Task: estimate the ML-r²SCAN result for the Na$_2$CoGaO$_4$(10$\bar{1}$0) surface (P$\bar{3}$m1, trigonal) (from the bulk band edges).
Answer: electron affinity 1.7 eV

Task: estimate the ML-HSE06 result for the Ag$_2$CdSnSe$_3$Te(11$\bar{2}$) surface (Cm, monoclinic) (from the bulk band edges).
Answer: electron affinity 5.2 eV

Q: What does ML-r²SCAN+rVV10 give for the Ga$_2$TaO$_5$(010) surface (Pca2$_1$, orthorhombic) (from the bulk band edges)?
A: The electron affinity is 4.0 eV.

Task: estimate the ML-r²SCAN result for the (102) surface of Li4CoFeS4 (I-4) (from the bulk band edges).
Answer: electron affinity 3.8 eV

Q: What does ML-r²SCAN give for the (011) surface of Li5NCl2 (Immm) (from the bulk band edges)?
A: The electron affinity is 1.0 eV.

Task: estimate the ML-HSE06 result for the KSr$_2$Mg$_2$O$_2$F$_5$(001) surface (I4/mmm, tetragonal) (from the bulk band edges).
Answer: electron affinity -1.0 eV

Q: What does ML-HSE06 give for the Cs$_2$MgSn(0001) surface (P6$_3$/mmc, hexagonal) (from the bulk band edges)?
A: The electron affinity is 1.1 eV.

Task: estimate the ML-HSE06 result for the Mn$_3$TeO$_6$(11$\bar{2}$0) surface (R$\bar{3}$, rhombohedral) (from the bulk band edges).
Answer: electron affinity 3.0 eV

Task: estimate the ML-r²SCAN+U result for the UMn$_2$NbSiSnO$_{11}$(100) surface (P2$_1$/c, monoclinic) (from the bulk band edges).
Answer: electron affinity 4.4 eV

Q: What does ML-r²SCAN+U give for the Cu$_4$Fe$_2$O$_7$(001) surface (Cmce, orthorhombic) (from the bulk band edges)?
A: The electron affinity is 4.8 eV.

Q: What does ML-HSE06 give for the Rb$_2$NaPuO$_4$(001) surface (P2/m, monoclinic) (from the bulk band edges)?
A: The electron affinity is 0.2 eV.

Task: estimate the ML-r²SCAN result for the (20-1) surface of La2Zr3O9 (C2/m) (from the bulk band edges).
Answer: electron affinity 2.4 eV

Task: estimate the ML-r²SCAN+rVV10 result for the (130) surface of NaFeSe2 (Iba2) (from the bulk band edges).
Answer: electron affinity 4.1 eV

Task: estimate the ML-r²SCAN+U result for the (001) surface of NiSiO3 (Pmma) (from the bulk band edges).
Answer: electron affinity 4.6 eV

Q: What does ML-r²SCAN give for the ordered Rb$_{0.5}$K$_{0.5}$Fe$_2$S$_3$(101) surface (Amm2, orthorhombic) (from the bulk band edges)?
A: The electron affinity is 3.9 eV.

Task: estimate the ML-HSE06 result for the (001) surface of Hg3RhO6 (P21/c) (from the bulk band edges).
Answer: electron affinity 5.3 eV

Q: What does ML-HSE06 give for the Ca$_2$Zn$_2$O$_3$(111) surface (C2/m, monoclinic) (from the bulk band edges)?
A: The electron affinity is 1.8 eV.

Q: What does ML-r²SCAN give for the Sr$_2$TiO$_4$(103) surface (I4/mmm, tetragonal) (from the bulk band edges)?
A: The electron affinity is 3.4 eV.

Q: What does ML-HSE06 give for the (10-2) surface of MgTi2O2(PO4)2 (P21/c) (from the bulk band edges)?
A: The electron affinity is 4.2 eV.

Q: What does ML-r²SCAN+U give for the (001) surface of Rb2NiO2 (I4/mmm) (from the bulk band edges)?
A: The electron affinity is 0.8 eV.

Task: estimate the ML-r²SCAN+rVV10 result for the CsSbSe$_2$(011) surface (P2$_1$/c, monoclinic) (from the bulk band edges).
Answer: electron affinity 2.9 eV

Q: What does ML-HSE06 give for the (100) surface of CaAcFeSbO6 (P1) (from the bulk band edges)?
A: The electron affinity is 2.0 eV.

Q: What does ML-r²SCAN+rVV10 give for the CsScBeSe$_3$(001) surface (Cmcm, orthorhombic) (from the bulk band edges)?
A: The electron affinity is 2.4 eV.

Task: estimate the ML-r²SCAN+rVV10 result for the Sr(AsF$_6$)F(011) surface (P$\bar{1}$, triclinic) (from the bulk band edges).
Answer: electron affinity 4.2 eV